Approximate values from a learned model for known or invented materials (not first-principles results)

Crystal; Symmetry; Case; Functional; Remark; Ionization energy [eV]
RbPbPS4; P212121, #19; (100) slab; ML-r²SCAN+rVV10; -; 5.3
SrAg2As2O7; P1, #1; (2-10) slab; ML-r²SCAN; -; 6.2
Cs3Ga3N4; I-42m, #121; (001) slab; ML-r²SCAN; -; 1.3
CsNa2Ho(PO4)2; P-3m1, #164; (0001) slab; ML-r²SCAN; 4f levels left out; 5.5
magnesium orthosilicate; Pnma, #62; (010) slab; ML-r²SCAN+U; -; 6.2
Na2Sn2Se3; Cc; (221) surface; ML-r²SCAN+rVV10; -; 4.5
BaAg2SnSe4; I-42m, #121; (001) slab; ML-r²SCAN+rVV10; -; 5.3
SeGeO5; P4/n, #85; (001) slab; ML-r²SCAN+U+rVV10; -; 9.2
Ir2Mo3O12; Ia-3d, #230; (110) slab; ML-r²SCAN+U; -; 6.6
Sb3AsS6; P21/m; (001) surface; ML-r²SCAN; -; 5.7
RbTlLa2Te3; P2/m; (131) surface; ML-r²SCAN+rVV10; -; 3.9
Gd4Ti3O12; P21/c, #14; (11-1) slab; ML-r²SCAN; -; 6.3
Sc3Si2S8I; C2/c, #15; (20-1) slab; ML-r²SCAN; -; 6.6
MgGe4C4O; P-3m1, #164; (0001) slab; ML-r²SCAN+rVV10; -; 3.7
NaBaI3; R-3, #148; (11-20) slab; ML-r²SCAN; -; 6.5
CdTi4(AsO4)6; P-1, #2; (010) slab; ML-r²SCAN; -; 8.2